Estimates, from a fitted model

For each compound: ML-estimated Debye temperature [K]; ML-estimated formation enthalpy per atom [eV/atom]; ML-estimated thermal conductivity [W/(m K)]
Rh17Te15, 250 -0.42 14.7
Be0.15Cd0.85O, 330 -1.55 4.31
TaPdSi, 340 -0.63 9.7
La0.8Dy0.2H3, 400 -0.61 3.21
MoTe1.72Se0.28, 210 -0.38 10.6
TiRuCrSb, 370 -0.42 9.6
In2Mo3C, 330 -0.04 16.1
CsSr2TbS4, 270 -2.27 2.01
LaNi2Ge3, 350 -0.64 16.6
RbSm2Se2, 190 -1.75 6.3
CeAlNi2, 260 -0.51 16.5
CoAl3, 550 -0.40 9.1
Ru17Se15, 310 -0.30 7.7
Rb2Hg3Se4, 130 -0.68 0.376
VNiMg, 380 -0.11 9.2
Ca5RhB2, 290 -0.35 3.48